Estimates, from a fitted model

# ML-estimated lattice thermal conductivity [W/(m K)]; ML-estimated bulk modulus [GPa]
In0.46Ga0.54As: 12.7 66
SiSbCl3: 1.06 13
FeSb2S: 3.98 74
SmAgAs1.96Pt0.04: 2.28 80
Fe0.73Cr0.27Sb2: 2.31 90
Pb0.47Sn0.53S (Pnma): 0.73 39
V2HgTe: 5.1 78
K4BeSb2: 0.75 15